Ta2Mo3Si (P63/mmc) | ML-DFT (r2SCAN) | plasma frequency 3.63 eV
melt-quenched amorphous Si0.65Al0.3Ti0.05O1.212N0.426 | ML-DFT (r2SCAN) (remark: a learned potential made the glass) | formation energy -2.42 eV/atom
melt-quenched amorphous Ge49Si8Se43 | an ML model of a learned potential | density 4.45 g/cm³
interface between NbPt2 and Ga2AsP(001) | ML-DFT (r2SCAN) | interface energy 1.01 J/m²
melt-quenched amorphous 53.8Y2O3–46.2SiO2 (mol%) | ML-r²SCAN+rVV10 (remark: a learned potential made the glass) | density 4.50 g/cm³
Cs2Pr2Bi5Te (Pmn21) | ML-r²SCAN+rVV10 | formation energy -0.83 eV per atom
Ba2MgZr3O9 (Cmce) | ML-hybrid DFT (HSE06) | predicted band gap 4.80 eV
CaGaF5 (C2/c), V_F center | ML-r²SCAN with HSE06 band edges (remark: further charges may be stable) | transition level above valence band (0/-1) 6.50 eV
Tl2CuAs2S5 (Cmce) | ML-DFT (r2SCAN) | hole mass 1.86 m_e
Sr3NiMnO6 (R-3c), (11-23) surface plane | ML-DFT (r2SCAN) | surface energy 1.22 J/m²
amorphous Sr0.7Zr0.3O1.3 on Ge7Sn | ML-r²SCAN with hybrid band edges (remark: a learned potential made the glass; this method failed a lab check) | electron barrier 2.67 eV
Yb4ScTa2FeO12 (Cm) | ML-hybrid DFT (HSE06) | predicted band gap 0.83 eV
InxAl1−xAs (x = 0.8125)–AlSb heterointerface on InP(001) | ML-HSE06 + spin-orbit coupling (remark: this method failed a lab check) | electron barrier from the first layer into the second 0.79 eV
La2C2S (C2/c) | ML-DFT (r2SCAN) | bulk modulus 76 GPa
amorphous Nb46As26Sb2Te26 | ML-r²SCAN+rVV10 (remark: a learned potential made the glass) | density 6.64 g/cm³
SrRh2B3 (I4/mmm), (101) surface | ML-DFT (r2SCAN) | work function 2.60 eV
Mg4In4HgTe11 (R3m) | ML-r²SCAN+rVV10 | mean electron effective mass 0.125 electron masses
interface between ZrRh3 and c-BN(001) | ML-r²SCAN with HSE06 band edges (remark: this method failed a lab check) | electron barrier 3.64 eV
La2Pt4AuSb3 (P-4m2) | ML-DFT (r2SCAN) | predicted band gap 0.00 eV
Zr3Pt on amorphous ZrO2 | ML-DFT (r2SCAN) (remark: a learned potential made the glass; this method failed a lab check) | effective work function 3.68 eV
eta-carbide-type Ti3Cu3O, neutral V_O center, O-rich | ML-DFT (r2SCAN) | formation energy 6.01 eV
interface between Mo3Os and AlN(000-1) | ML-r²SCAN with HSE06 band edges (remark: this method failed a lab check) | electron barrier 2.43 eV
crystalline RuTi on amorphous Al2O3 | ML-DFT (r2SCAN) (remark: a learned potential made the glass) | unrelaxed work of separation 3.46 J/m²
Ga4C3 (Pba2) | ML-DFT (r2SCAN) | mean electron effective mass 0.250 electron masses
Ba3HfSe5 (P4/ncc) | ML-TASK | predicted band gap 2.77 eV
LaGaO3–La0.5Y0.5Al0.75Ga0.25O3 heterointerface on SrTiO3(001) | an ML model of a dielectric-dependent hybrid + spin-orbit coupling (remark: this method failed a lab check) | hole barrier from the first layer into the second 0.11 eV
ThMo2O8 (P-3m1) | ML-DFT (r2SCAN) | electronic permittivity by r2SCAN 3.44
interface between Mg5Ga2 and InAlAs2(001) | ML-DFT (r2SCAN) | interface energy 0.02 J/m²
TiZn2Si (P4/mmm), (1 0 1) surface plane | ML-DFT (r2SCAN) | adsorption energy of H by r2SCAN -0.51 eV
bilayer CrPSe3 | ML-r²SCAN+rVV10 (remark: this method failed a lab check) | work of separation 0.287 J/m²
WSSe monolayer (Se side down)/Ag(111) interface | ML-r²SCAN+rVV10 | unrelaxed work of separation 0.61 J/m²
TmAgO2 (P-3m1) | ML-r²SCAN+rVV10 | mean electron effective mass 0.56 electron masses